Surrogate-model predictions for real and hypothetical materials:

1. amorphous Hf50Ni35Lu15 oxide: ML-r²SCAN+rVV10 (remark: a learned potential made the glass) E-modulus 132 GPa
2. amorphous P13Se70Te17: ML-r²SCAN+rVV10 (remark: a learned potential made the glass) E-modulus 14.6 GPa